Machine-learning estimates, not calculations

formula & symmetry & system & theory & remark & result \\
\hline
α-Al2O3 & R-3c & W on Al's site next to interstitial vanadium (V, which isn't a vacancy) & ML-estimated HSE & shallow levels aren't counted & trap level E_t − E_v (1+/0) 5.59 eV \\
4H-CSi & - & carbon–indium defect pair (Cᵢ–In_Si) & surrogate HSE & shallow levels aren't counted & trap level E_t − E_v (1-/2-) 3.1 eV \\